Rough figures, taken from calculations and perturbed at random.

The ΦBn that approximate r2SCAN+rVV10 with HSE06 band edges assigns to ZrO2(111) (baddeleyite structure) covered by Nb(110) is about 1.14 eV.
Approximate r2SCAN+rVV10 with HSE06 band edges puts the ΦBn for P4/mmm MnPt(110) on Immm Sr2PdO3(001) (remark: this method failed a lab check: a barrier's change between two metals on one substrate) at 0.53 eV.
With exchange and correlation described by approximate r2SCAN with HSE06 band edges, the ΦBn for the GaAs(100)–Lu3Si5 interface (remark: this method failed a lab check: a barrier's change between two contacts on one III–V crystal; this method failed a lab check: a barrier's change between two nitrides or other such compounds on Si or Ge) is 0.6 eV.
When 1L-h-BN on an AuAl2(111) electrode is treated with approximate r2SCAN+rVV10 with HSE06 band edges, the ΦBn is 2.51 eV.
Q: What is the approximate r2SCAN+rVV10 with HSE06 band edges ΦBn for the TaN(10-10) [P-62m]/orthorhombic AlInN2(100) [wurtzite (11-20)] interface (remark: this method failed a lab check: a barrier's change between two metals on one substrate)? A: 1.12 eV.
